Values estimated by a neural network (not simulated directly).

formula  space group  functional  interband ε2 (1.5 eV)
MoZnAl2  I-4m2  ML-r2SCAN  12.9